Estimates, from a fitted model

Columns: ML-estimated Debye temperature Θ_D [kelvins]; ML-estimated thermal conductivity [W m⁻¹ K⁻¹]; ML-estimated shear modulus [gigapascals]
ErMg5Al2, 371, 31.7, 32.5
TmFeSi3, 442, 12.2, 71
YbPb2, 140, 19.0, 20.4
Rb3(NH3)4F3, 282, 1.40, 9.8
Cr17S15, 367, 4.05, 39.7
GdMgNi9Pt, 350, 24.7, 73
YbCuB, 276, 19.0, 44.6
Ta4Te16Se3, 161, 4.24, 19.8
Cr0.28Ru0.72, 481, 27.0, 138
Si3CsS5, 213, 1.60, 10.2
Ca0.59Sr0.41Pd3P, 227, 15.0, 42.4
Ir0.145Pd0.435Rh0.36Se2, 235, 2.59, 34.2
GdCu4.9Ga7.1, 335, 24.9, 54
Rb2As, 151, 0.73, 7.7
Ni3PdSi4, 449, 40.6, 75
Fe0.28Pd0.72, 324, 54, 64